These calculated values have been blurred a little, so none is exact.

Approximate r²SCAN+rVV10 with HSE06 band edges predicts the valence band offset (GaS relative to SnS2) for a SnS2/GaS van der Waals heterostructure (remark: this method failed a lab check: barrier for holes) to be -0.43 eV.
Approximate r²SCAN+rVV10 with HSE06 band edges conduction band offset (Mo0.25W0.75Se2 relative to SnSe2) for a W0.75Mo0.25Se2/SnSe2 van der Waals heterostructure: 1.5 eV.
Checked the approximate DFT-HSE06 binding energy (positive if bound) for neutral pair from neutral constituents for an O vacancy paired with B replacing Si (VO–BSi) in hafnon (HfSiO4) and got about 3.5 eV.
In the approximate r²SCAN with HSE06 band edges description of the LaTe–ZnO (000-1) interface (remark: this method failed its lab check), the Schottky barrier height for holes is about 2.91 eV.
Using approximate r²SCAN+rVV10, we find that the interface separation energy for Bi (0001)/LiCl (001) (remark: this method failed a lab check: a work of adhesion's change between two substrates) is about 0.29 J m⁻².
Within the approximate r²SCAN+rVV10 with HSE06 band edges approximation, the valence band offset (MgO relative to AgAlS2) for tetragonal AgAlS2 (101) covered by rock-salt MgO (100) takes the value -2.1 eV.
In approximate DFT-HSE06, the energy barrier for three-dimensional migration associated with Ca migration by the interstitial mechanism in AlAs (F-43m, zinc-blende, charge +2) is 1.32 eV.
Density functional theory with approximate DFT-r2SCAN puts the (−/2−) charge transition level above the VBM for a Cd vacancy paired with P replacing Te (VCd–PTe) in CdTe (cadmium telluride) (remark: the host may rearrange around P_Te–v_Cd(-1); P_Te–v_Cd can rearrange into a lower defect) at 0.48 eV.
Our approximate PBE0 estimate of the metastable (2+/+) charge transition level above the VBM for an O vacancy (VO) in ZrSiO4 (I4_1/amd) is 4.43 eV.
For the binding energy (positive if bound) for Ti_Hf^{-} + H_i^{-} → (Ti_Hf–H_i)^{2-} of Ti on Hf's site next to interstitial H in HfZrO4 (Pc, an ordered alloy), approximate DFT-HSE06 yields about -0.1 eV.
For the conduction band offset (InF3 relative to CdSe) for cubic CdSe (110) covered by rhombohedral InF3 (10-14), the approximate r²SCAN+rVV10 with HSE06 band edges value is about 0.93 eV.
Checked the approximate DFT-r2SCAN bulk-to-interface segregation energy ΔE_seg (Si0.25Ge0.75 bulk reference) for the Ge/Si0.25Ge0.75(001) heterojunction with an interfacial Ge or Si atom replaced by Tl (1.59×10¹⁴ atoms/cm²) (remark: the alloy is an ordered stand-in) and got -0.15 eV.
We consider the Ta–vacancy pair moving on the Nb sublattice in Nb, for which the approximate DFT-r2SCAN diffusivity activation energy E_A is 3.6 eV.
With approximate r²SCAN+rVV10 with HSE06 band edges, the Schottky barrier height for electrons for Re (0001)/LiF (001) is about 6.4 eV.
The approximate DFT-HSE06 functional places the binding energy (positive if bound) for neutral pair from neutral constituents for F replacing O paired with Ag replacing Zn (FO–AgZn) in ZnO (zinc oxide) at about 2.32 eV.
Question: For the Cr–vacancy pair moving on the Ti sublattice in TiC (titanium carbide) (Fm-3m, rock-salt) (remark: The search reached its limit of time before it had tried every likely hop, so a lower path is likelier than usual; The C atoms round a vacancy of Ti can bond to each other in many ways, of which a search meets only some), what is the energy barrier for three-dimensional migration in approximate DFT-r2SCAN? Answer: 6.8 eV.
As for a W0.75Mo0.25S2/PtS2 van der Waals heterostructure, the conduction band offset (Mo0.25W0.75S2 relative to PtS2) with approximate r²SCAN+rVV10 with HSE06 band edges comes out at about 0.25 eV.
